Machine-learning estimates, not calculations

A-type La2O3, complex of the Y-on-La substitution and the Ga-on-La substitution at nearest-neighbour separation; ML-HSE06; binding energy (positive if they attract) (Ga_La(-2) + Y_La(0) → Ga_La–Y_La(-2)): 0.12 eV
zinc-blende GaSb (F-43m), Mg on Ga's site next to Se on Sb's site; ML-predicted HSE06; energy lowering upon pairing, Mg_Ga(-1) + Se_Sb(+1) → Mg_Ga–Se_Sb(0): 0.71 eV
rutile SnO2, As_Sn-S_O complex; surrogate HSE06; binding energy for As_Sn(-1) + S_O(0) → As_Sn–S_O(-1): 0.69 eV
HfO2 (Pca21), La_Hf-Re_Hf pair; ML-estimated HSE06; reaction energy gain for La_Hf(-1) + Re_Hf(-2) → La_Hf–Re_Hf(-3): 0.07 eV
2H-WS2 (P63/mmc), substitutional B on the W site and the Mo-on-W substitution side by side; surrogate HSE06; binding energy (positive if they attract) (Fermi level at the conduction band's bottom): -0.18 eV
α-quartz SiO2, Te on O's site next to interstitial Li; ML-HSE06; binding energy (positive if they attract) (Fermi level at the valence band's top): -1.28 eV
bulk hexagonal BN, lanthanum substituting for boron next to lithium in place of one boron atom; estimated HSE06; fixed-charge binding energy (q = 0): 2.77 eV
baddeleyite (ZrO2), Cl on O's site next to W on Zr's site; estimated HSE06; energy gain upon Cl_O(-1) + W_Zr(-1) → Cl_O–W_Zr(-2): 1.02 eV